Learned estimates of DFT results for real and hypothetical materials.

- cubic ScAl$_3$(110)/cubic SiGe(110), fit 2: ML-r²SCAN+rVV10 with HSE06 band edges (remark: this method failed a lab check) electron barrier 0.78 eV
- TbTa9Cu27Ni6 in C2/c: ML-r²SCAN, from the Fermi surface mean plasma frequency 2.41 eV
- KTaO3/SrHfO3 on Ba0.5Ca0.5Zr0.5Hf0.5O3(001): an ML model of a dielectric-dependent hybrid + SOC (remark: this method failed a lab check) electron barrier from the first layer into the second 2.35 eV
- Cs3K4Be3H13 in Cmcm: ML-r2SCAN energy of formation -0.32 eV per atom
- orthorhombic Zn$_5$Fe$_2$Te$_4$S$_6$ in Pnma, No. 62: ML-r²SCAN and r²SCAN+rVV10 electronic permittivity 9.8
- monoclinic RhSbP in P2$_1$/c, No. 14, S-for-P substitution (S$_{P}$), Δμ at the growth limit of lowest defect ΔH$_f$: ML-r²SCAN with HSE06 band edges (remark: further charges may be stable) formation energy with Fermi level in mid gap 0.57 eV
- triclinic K$_3$BAsP in P$\bar{1}$, No. 2: ML-HSE06 with spin-orbit coupling where it matters, averaged at 300 K, over all directions mean hole mass in HSE06 1.88 mₑ
- orthorhombic CaGaF$_5$ in C222$_1$, No. 20, O-for-F substitution (O$_{F}$): ML-HSE06 (remark: further charges may be stable) transition level above valence band (0/-1) 4.05 eV
- AlGaAs$_2$(001)/NbPt$_2$ interface: ML-r²SCAN with HSE06 band edges (remark: this method failed a lab check) electron barrier 0.92 eV
- monolayer SnSe2 on CoSi2(110): ML-r²SCAN+rVV10 unrelaxed work of separation 3.51 J/m²
- orthorhombic ZnGaSe$_2$ in P2$_1$2$_1$2$_1$, No. 19, absolute temperature 300 K: ML-r²SCAN+rVV10 isotopically pure lattice thermal conductivity 6.0 W/(m K)
- cubic Cu$_3$TaTe$_4$ in P$\bar{4}$3m, No. 215: ML-r2SCAN mean linear thermal expansion at 300 K 13.1 ppm/K
- monoclinic ZrVAg$_3$Cl$_9$ in C2/m, No. 12: ML-r2SCAN bulk modulus 21.5 GPa
- KH2PO4 in P2/c, (12-1) surface, from the bulk band edges: ML-r2SCAN ionization potential 7.34 eV
- monoclinic Na$_2$Ca(PO$_4$)F in P2$_1$/c, No. 14: ML-HSE06 electronic permittivity 2.33
- Pb(111) bonded to ScPO$_4$(100) (zircon structure): ML-r²SCAN+rVV10 with HSE06 band edges electron barrier 1.73 eV
- Cmc21 Si2N2O(110) on P3221 GeO2(10-10): ML-r²SCAN+rVV10 with HSE06 band edges valence offset (film less substrate) 1.34 eV
- rhombohedral Sc$_3$Ti$_5$NbIn$_{21}$Cu$_3$ in R3, No. 146: ML-LDA shear modulus 43.1 GPa
- BiSn4Te7 in P-3m1: ML-r²SCAN+rVV10 plasma frequency 2.31 eV
- β-In$_{0.5}$Ga$_{1.5}$O$_3$/β-AlIn$_{0.5}$Ga$_{0.5}$O$_3$ heterostructure, (010) orientation, at the in-plane lattice constant of β-Ga$_2$O$_3$: an ML model of a dielectric-dependent hybrid + SOC (remark: this method failed a lab check) hole barrier from the first layer into the second 0.09 eV
- monoclinic Rh$_6$BSb$_2$ in C2/m, No. 12: ML-r2SCAN shear modulus 64 GPa
- trigonal Y$_3$SeS$_2$ in P3m1, No. 156: ML-r2SCAN plasma frequency 3.82 eV
- Ga$_2$AsSb(110)/W$_2$B interface: ML-r²SCAN with HSE06 band edges (remark: this method failed a lab check) electron barrier -0.01 eV
- tetragonal ordered CdSe$_{0.5}$S$_{0.5}$ in P$\bar{4}$m2, No. 115, H interstitial (H$_{i}$): ML-HSE06 (remark: further charges may be stable) transition level above valence band (+1/0) 1.74 eV